# Properties predicted by machine learning for known or invented materials (not first-principles results)

[ML-r2SCAN+U] Cd5Ga2Bi10Ru3O40 (C2/c): estimated gap slope with log volume = -1.18 eV
[ML-DFT (r2SCAN)] NbGeNiGa (I-4m2): permittivity at 633 nm (ε1) = 8.3
[ML-DFT (r2SCAN)] TaTi4C5 (R-3m): states at Fermi level = 0.183 per eV per atom
[ML-DFT (r2SCAN)] Ba11Si9As16 (P1): hole density of states mass = 3.62 m_e
[ML-DFT (r2SCAN)] ScNb6V2Sb5Au4 (P-3m1): least unscreened plasma energy over polarisations = 1.60 eV
[ML-r2SCAN+rVV10] C6H4N4S3 (P21/c): net moment = 0.000 μB/atom
[ML-DFT (r2SCAN)] ZnGa3Co (P-1): highest plasma frequency = 4.20 eV
[ML-r2SCAN shifted to the HSE06 gap] ScAl4InI2O16 (Cmmm): refractive index at 589 nm = 1.93
[ML-DFT (r2SCAN)] Ti3MoIr (Cmcm): sunlight absorbed by an opaque piece = 39.4 %
[ML-r2SCAN and r2SCAN+rVV10] CaTe4O15 (P4/n): highest polar longitudinal frequency = 937 cm-1
[ML-r2SCAN+U] La4Co3O8 (I4/mmm), at 300 K: lattice thermal diffusivity = 1.93 mm²/s
[ML-hybrid DFT (HSE06)] Ba(AsCl6)(BCl4) (Pnma): refractive index = 1.68
[ML-DFT (r2SCAN)] YV2Bi4O12 (C2/c): net moment = 0.047 μB/atom
[ML-DFT (r2SCAN)] BaSr2MgGe2O8 (P-3m1), V_O^0 center, O-rich: change of net moment = 0.00 μB
[ML-r2SCAN+rVV10 and r2SCAN] Na4MoSe5 (P-1): electron polaron mass = 1.53 m_e
[ML-DFT (r2SCAN)] CsSc12Al3Rh8 (P6/mmm): highest plasma frequency = 2.57 eV
[ML-DFT (r2SCAN)] Th4SnC3 (P63/mmc): least unscreened plasma energy over polarisations = 2.31 eV
[ML-DFT (r2SCAN)] LiPbP3O9 (P-1): electron Frohlich coupling = 5.6
[ML-DFT (r2SCAN)] CrGeO4 (Cmmm): largest atomic moment = 1.79 μB
[ML-DFT (r2SCAN)] Na3LaScTa3S18 (I213): universal anisotropy index = 0.59
[ML-DFT (r2SCAN)] Ti4NS5 (C2/m): states at Fermi level = 0.374 per eV per atom
[ML-r2SCAN+rVV10] RbCaCl3 (Pnma): highest phonon frequency = 311 cm-1
[ML-DFT (r2SCAN)] MgSnF6 (R-3): hole density of states mass = 24.1 m_e
[ML-r2SCAN+rVV10 and r2SCAN] K3Si3H13C8N8 (C2): electron polaron mass = 3.49 m_e
[ML-DFT (r2SCAN)] ScBaRhTe2 (I-4m2): elastic constant (C11) = 99 GPa
[ML-DFT (r2SCAN)] Li4Tm3Mg6Cu3 (Cmmm): mean interband ε2 from 800 to 2500 nm = 46.7
[ML-DFT (PBEsol)] Hf2V5Pd6Sb7 (I-4m2): size of the spin polarisation at Fermi level = 65.2 %
[ML-DFT (r2SCAN)] Ta2Ir2GaSb (I-42d): size of hydrostatic d = 0.00 pC/N
[ML-DFT (r2SCAN)] NdEuZn2O5 (Pm) (remark: 4f moments left out): largest atomic moment = 6.0 μB
[ML-DFT (r2SCAN)] BaAs2O6 (012) surface (P21/c): tensile surface stress averaged over directions = 0.52 N/m
[ML-r2SCAN+rVV10] S3H10CdNO7Ru (Cc): elastic constant (C33) = 56 GPa
[ML-DFT (r2SCAN)] YZr2Rh2 (I4/mmm): net moment = 0.000 μB/atom